# Properties predicted by machine learning for possibly hypothetical materials (not first-principles results)

When tetragonal AgAu3Ba2Bi4 (P-4m2, tetragonal) is calculated with ML-r²SCAN+rVV10, the ρλ is 26.0 ×10⁻¹⁶ Ω m².
We ran ML-r²SCAN on monoclinic As2Ir2Sc (C2/c, monoclinic) and found that its ρλ is 29.8 ×10⁻¹⁶ Ω m².
When La2MnNi2Ge2Sb2Ir (I-4m2) is calculated with ML-r²SCAN, the ρλ is 26.0 ×10⁻¹⁶ Ω m².
We ran ML-r²SCAN on orthorhombic AuNi3Pd12V8 (Pmm2, orthorhombic) and found that its ρλ is 20.4 ×10⁻¹⁶ Ω m².
When monoclinic MnPt3Ta6 (P21/m, monoclinic) is calculated with ML-r²SCAN, the ρλ is 20.6 ×10⁻¹⁶ Ω m².
We ran ML-r²SCAN on hexagonal Ga3Sn2Ta2 (P63/mmc, hexagonal) and found that its ρλ is 22.5 ×10⁻¹⁶ Ω m².
When orthorhombic ordered Sr0.5Ca0.5Ni5 (Pmmm, orthorhombic) is calculated with ML-r²SCAN, the ρλ is 12.1 ×10⁻¹⁶ Ω m².
We ran ML-r²SCAN on Ba2CaNbO6 (C2/m) and found that its ρλ is 43.9 ×10⁻¹⁶ Ω m².
We ran ML-r²SCAN on orthorhombic B3La2P2 (Cmmm, orthorhombic) and found that its ρλ is 21.9 ×10⁻¹⁶ Ω m².
We ran ML-r²SCAN+rVV10 on hexagonal ORhY2 (P63/mmc, hexagonal) and found that its ρλ is 16.8 ×10⁻¹⁶ Ω m².
When rhombohedral Mg3N2RuZr4 (R3, rhombohedral) is calculated with ML-r²SCAN, the ρλ is 24.5 ×10⁻¹⁶ Ω m².
We ran ML-r²SCAN on Nb6Ru5O (Cm) and found that its ρλ is 18.9 ×10⁻¹⁶ Ω m².
We ran ML-r²SCAN on rhombohedral CuPd2Sn4 (R-3m, rhombohedral) and found that its ρλ is 12.0 ×10⁻¹⁶ Ω m².
We ran ML-r²SCAN on rhombohedral Al6Ba4Ga8La3Pt2Y (R3, rhombohedral) and found that its ρλ is 42.8 ×10⁻¹⁶ Ω m².
We ran ML-r²SCAN on TiNi4Cu2 (C2/m) and found that its ρλ is 12.4 ×10⁻¹⁶ Ω m².
When orthorhombic ordered BaGe0.5Sn1.5 (Fmmm, orthorhombic) is calculated with ML-r²SCAN, the ρλ is 24.9 ×10⁻¹⁶ Ω m².
We ran ML-r²SCAN on orthorhombic Ni5Sc6Zr (Cmmm, orthorhombic) and found that its ρλ is 13.5 ×10⁻¹⁶ Ω m².
We ran ML-r²SCAN on trigonal Au6Bi6MnPd3Sb2 (P-3m1, trigonal) and found that its ρλ is 17.9 ×10⁻¹⁶ Ω m².
When LaY2P3 (Immm) is calculated with ML-r²SCAN+rVV10, the ρλ is 180 ×10⁻¹⁶ Ω m².
We ran ML-r²SCAN on cubic Ga3NZr (Pm-3m, cubic) and found that its ρλ is 10.9 ×10⁻¹⁶ Ω m².
When Ti2V4Zn3Si3 (C2/c) is calculated with ML-r²SCAN, the ρλ is 31.7 ×10⁻¹⁶ Ω m².
When tetragonal Mg3Pt2Sr (I4/mmm, tetragonal) is calculated with ML-r²SCAN, the ρλ is 18.8 ×10⁻¹⁶ Ω m².
We ran ML-r²SCAN on orthorhombic La6Ni2Sr (Pmc21, orthorhombic) and found that its ρλ is 35.8 ×10⁻¹⁶ Ω m².
We ran ML-r²SCAN on monoclinic CaInPd2 (P21/m, monoclinic) and found that its ρλ is 13.8 ×10⁻¹⁶ Ω m².